Estimated by a model fitted to DFT

| Formula | Method | Remark | W_sep [J/m2] |
|---|---|---|---|
| orthorhombic Sr2SnS4(100)/cubic AlAs(110) interface | ML-r2SCAN+rVV10 | - | 0.8 |
| Im-3m W(111) on Fd-3m Si(100) | ML-r2SCAN+rVV10 | this method failed a lab check: work of separation | 4.3 |
| cubic RuAl(111)/cubic VTc(110) interface | ML-r2SCAN+rVV10 | - | 5 |
| Pb(001) on wurtzite-type ZnO(10−10) | ML-r2SCAN+rVV10 | this method failed a lab check: a work of adhesion's change between two substrates | 0.7 |